Compound & Symmetry & Case & Theory & Remark & Result \\
\hline
Cr$_2$Te$_3$O$_{15}$ & Pbcn, No. 60 & point defect S$_\text{O}$, at the defect's most favorable μ limit & ML-r2SCAN with HSE06 band edges & further charges may be stable & E$_{form}$ (E$_F$ at midgap) 5.07 eV \\
melt-quenched amorphous SiO$_2$-Al$_2$O$_3$-Y$_2$O$_3$ (molar ratio 80.2:13.8:6) & - & - & ML-r²SCAN & a learned potential made the glass & estimated E$_g$ (with band tails) 4.73 eV \\